In place of calculations or measurements, all entries below give a machine-learned model's estimate of what the named method would yield. Some random noise has been added.

Going by ML-predicted HSE06, the binding energy (neutral pair from neutral constituents, positive means attraction) for the (Bi<sub>Sn</sub>–Hf<sub>i</sub>) defect complex in α-tin monoxide (P4/nmm, tetragonal) should be about 1.7 eV.
ML-predicted HSE06 predicts the binding energy of the complex (neutral pair from neutral constituents, energy released on pairing) for Ag on La's site next to Pd on La's site in hexagonal La2O3 (P-3m1) to be -0.5 eV.
When an Au–Zn defect pair (Au_i–Zn_i) in α-quartz GeO2 is treated with ML-predicted HSE06, the E_b for neutral defects (positive = bound) is 2.3 eV.
Question: For the Cr(110)/C-ended WC(0001) interface after the addition of nitrogen at an areal density of 9.6 nm^-2 (remark: not checked against measurements), what is the interfacial work of separation (both surfaces relaxed, impurity retained by the one that binds it more strongly) in ML-predicted r2SCAN? Answer: 4.1 J/m2.
The entry for the indium–sodium complex (In_{Cd}–Na_{i}) in cadmium telluride records the ML-predicted HSE06 binding energy (positive if they attract) (between neutral defects) as 0.2 eV.
The ML-predicted r2SCAN data give the relaxed work of separation (impurity left on the energetically preferred surface) for Sr(111)/Ta-ended Ta2N(10-11) with chlorine impurities at 1.0e15 cm⁻² between film and substrate (remark: not checked against measurements) as about 1.0 J/m2.
For the binding energy of the complex for neutral pair from neutral constituents (energy released on pairing) for the Ca–Mn complex (Ca_{Al}–Mn_{i}) in zinc-blende AlAs (F-43m), the ML-predicted HSE06 value is about 1.79 eV.
The ML-predicted HSE06 value of the binding energy (positive if they attract) (between neutral defects) for the hafnium–nitrogen complex (Hfᵢ–Nᵢ) in elemental silicon-I is 2.5 eV.
Based on ML-predicted HSE06, the pair binding energy for an extra tungsten atom on the monolayer immediately neighbouring carbon occupying one Se site in 1L MoSe2 (remark: all defects neutral) is estimated at 0.79 eV.
Within the ML-predicted r2SCAN approximation, the interfacial segregation energy (energy at the preferred interface site, taking the semiconductor interior as zero) for gallium on the Ge sublattice at the Ge(001) face beneath a layer of Pd5B2 (remark: an idealized interface) takes the value -0.59 eV.
According to ML-predicted r2SCAN+rVV10, the relaxed film-substrate work of separation for the interface between TiAl(101) and baddeleyite-structured HfO2(111) containing hydrogen impurities at 7.2e14 cm⁻² (remark: this method failed a lab check: a work of adhesion's change between two substrates) equals 1.1 J/m2.
The ML-predicted r2SCAN result for the relaxed work of separation (cost per unit area of detaching the film, with the impurity on the more favourable face) of Au(111)/Sr-ended SrHfO3(101) with an amount of boron equivalent to 1/3 ML between film and substrate (remark: not checked against measurements) is about 1.49 J/m2.
The ML-predicted r2SCAN+rVV10 relaxed separation work for a layer of Pb(111) on a substrate of MoSi2(001) with 2.9 nitrogen atoms per square nanometre sandwiched between them (remark: this method has passed no lab check, and failed one on pairs that react) is 1.53 J/m2.
